{"compound": "tetragonal V3SiO6", "space_group": "P-4m2, No. 115", "method": "ML-r2SCAN+U, with HSE06's ε∞", "static εr": 12}
{"compound": "triclinic Ti8CoP6W2Se24O12", "space_group": "P-1, No. 2", "method": "ML-r2SCAN+U", "conduction-band effective mass [m₀]": 9}
{"compound": "interface between Ir(111) and NaCl(001)", "method": "ML-r2SCAN+rVV10 with HSE06 band edges", "n-type Schottky barrier [eV]": 3.6}
{"compound": "CdS(10-10) [P6_3mc] on a TaRu(101) [P4/mmm] substrate", "method": "ML-r2SCAN+rVV10", "remark": "this method failed a lab check", "work of separation W_sep [J/m^2]": 2.1}
{"compound": "tetragonal magnesium mercury cadmium sulfide (MgHgCd2S4)", "space_group": "I-42m, No. 121", "system": "missing Hg atom (V_Hg)", "method": "ML-HSE", "remark": "further charges may be stable", "charge-state transition level (0/-) referenced to the VBM [eV]": 1.0}
{"compound": "melt-quenched amorphous Ga0.07Te0.72S0.21", "method": "ML-r2SCAN+rVV10", "remark": "a learned potential made the glass", "density [g/cm3]": 5.2}
{"compound": "trigonal Ba6As3Br2I", "space_group": "P-3m1, No. 164", "method": "ML-r2SCAN+rVV10", "hole effective mass [m₀]": 4}
{"compound": "cubic tantalum copper oxide (TaCu7O12)", "space_group": "Im-3, No. 204", "method": "ML-r²SCAN", "hole effective mass [m₀]": 1.4}
{"compound": "interface between Zn(0001) and α-cristobalite-type SiO2(001)", "method": "ML-r2SCAN+rVV10 with HSE06 band edges", "n-type Schottky barrier [eV]": 3.2}
{"compound": "tetragonal Cd4TeSeS2", "space_group": "I-42m, No. 121", "system": "S on the Te site (S_Te), in the growth environment that most promotes this defect", "method": "ML-r2SCAN+rVV10 with HSE06 band edges", "remark": "further charges may be stable", "defect formation enthalpy with the Fermi energy at midgap [eV]": 0.0}
{"compound": "orthorhombic intermetallic V12RuWAu4", "space_group": "Imm2, No. 44", "method": "ML-r²SCAN", "plasma frequency [eV]": 2.1}
{"compound": "SiNi3Sn4", "space_group": "P-3m1", "system": "(10-11) surface", "method": "ML-RPBE", "RPBE adsorption energy of N [eV]": 0.6}
{"compound": "SiC(100) [F-43m]/CaHI(001) [P4/nmm] stack", "method": "ML-r2SCAN+rVV10 with HSE06 band edges", "valence band lineup (film measured from the substrate) [eV]": 0.7}
{"compound": "interface between Cu(001) and YF3(111)", "method": "ML-r2SCAN+rVV10 with HSE06 band edges", "n-type Schottky barrier [eV]": 4.0}
{"compound": "monoclinic Ta5(NH2)N8", "space_group": "C2/m, No. 12", "system": "(001)-oriented surface", "method": "ML-r²SCAN", "E_vac − E_VBM [eV]": 5.0}
{"compound": "β-Al0.75Ga1.25O3/β-Al1.25In0.25Ga0.5O3 on β-Al0.25Ga1.75O3(−201)", "method": "an ML model of a dielectric-dependent hybrid + SOC", "remark": "this method failed a lab check", "valence band lineup (first layer measured from the second layer) [eV]": 0.0}
{"compound": "rhombohedral SrCa5Te2S12", "space_group": "R3, No. 146", "method": "ML-HSE", "static εr": 13}
{"compound": "monoclinic Ti4GeSi3", "space_group": "P2_1/m, No. 11", "method": "ML-r²SCAN", "plasma frequency [eV]": 2.2}
{"compound": "trigonal intermetallic Ca2PtPd6", "space_group": "P-3m1, No. 164", "method": "ML-r²SCAN", "rigidity modulus [GPa]": 37}
{"compound": "monoclinic yttrium magnesium hafnium oxide (Y2MgHfO6)", "space_group": "C2/m, No. 12", "system": "temperature: 300 K", "method": "ML-r²SCAN", "lattice thermal conductivity κ_pure of isotopically pure material [W/m-K]": 4}
{"compound": "monoclinic niobium sulfide (Nb3S4)", "space_group": "C2/m, No. 12", "method": "ML-r2SCAN+U", "predicted band gap [eV]": 0.0}
{"compound": "orthorhombic iridium zirconium telluride (Ir2ZrTe2)", "space_group": "Pbam, No. 55", "method": "ML-r2SCAN+rVV10", "enthalpy of formation [eV per atom]": -0.5}
{"compound": "trigonal platinum zinc boride (Pt4ZnB2)", "space_group": "P-3m1, No. 164", "method": "ML-r²SCAN", "bulk resistivity at room temperature [uOhm cm]": 15}
{"compound": "triclinic C6H9N5O4", "space_group": "P-1, No. 2", "method": "ML-HSE", "predicted band gap [eV]": 4.1}
{"compound": "LaZr gate electrode on amorphous ZrO2", "method": "ML-r²SCAN", "remark": "a learned potential made the glass; this method failed a lab check", "effective work function of the metal on the dielectric [eV]": 3.6}
{"compound": "Hf3Cu gate electrode on amorphous Al2O3", "method": "ML-r²SCAN", "remark": "a learned potential made the glass; this method failed a lab check", "effective work function of the metal on the dielectric [eV]": 3.7}
{"compound": "Rb2BaGeTe4", "space_group": "P213", "method": "ML-HSE", "predicted band gap [eV]": 1.9}
{"compound": "crystalline Nb3Cr gate electrode on amorphous HfO2, with 4.5 O/nm² at the interface", "method": "ML-r²SCAN", "remark": "a learned potential made the glass", "work per unit area to separate the interface without relaxation [J/m^2]": 3.0}
{"compound": "melt-quenched amorphous Ga0.07Si0.04As0.66Te0.06Se0.17", "method": "an ML model of a learned potential", "density [g/cm3]": 4.6}
{"compound": "cubic calcium vanadium chromium nitride (Ca6V3Cr3N4)", "space_group": "Pm-3m, No. 221", "system": "(310)-oriented surface", "method": "ML-r²SCAN", "work function φ [eV]": 2.8}
{"compound": "monoclinic RbSc2Hg2Ge3Cl7", "space_group": "C2/c, No. 15", "system": "substitutional S impurity at the Cl site (S_Cl)", "method": "ML-r2SCAN with HSE06 band edges", "remark": "further charges may be stable", "charge-state transition level (0/-) referenced to the VBM [eV]": 0.2}
{"compound": "amorphous Ti87La13 oxide", "method": "ML-r2SCAN+rVV10", "remark": "a learned potential made the glass", "energy of formation from the elements [eV per atom]": -3.4}